Estimates, from a fitted model

# ML-estimated band gap energy [electronvolts]
AlCdAsSe, 2.06
Rb$_{2}$ZnGe$_{2}$Se$_{6}$, 2.16
KCo$_{0.6}$Zn$_{1.4}$BBr$_{2}$O$_{3}$, 4.23
Dy(GaSe$_{2}$)$_{3}$, 2.14
TlPbP$_{0.7}$Ta$_{0.3}$Se$_{4}$ (Pna2$_{1}$, #33), 1.42
NdCuHfS3 (Cmcm), 1.13
BaAl$_{1.5}$Ga$_{0.5}$B$_{2}$O$_{7}$, 5.52
NaGa3S5, 3.52